Machine-learning estimates, not calculations

Compound  Symmetry  Case  Functional  Result
monoclinic HfO2  -  1NN complex of the Hf vacancy with La on the Hf sublattice  ML-estimated HSE06  energy gain upon La_Hf(-1) + v_Hf(+1) → La_Hf–v_Hf(0) 1.34 eV
diamond cubic Si  Fd-3m  one Pd atom in place of a host Si atom immediately neighbouring a single Bi atom replacing Si  ML-HSE06  neutral binding energy 0.82 eV
beta-Si3N4  -  nearest-neighbour pair of the Zr_Si substitutional defect and an extra O atom between lattice sites  estimated HSE06  binding energy when E_F lies at mid-gap 1.25 eV
4H-SiC  -  substitutional Cl on the C site and N at a site normally held by C side by side  ML-predicted HSE06  binding energy (attraction positive) for Cl_C(-1) + N_C(+1) → Cl_C–N_C(0) 0.79 eV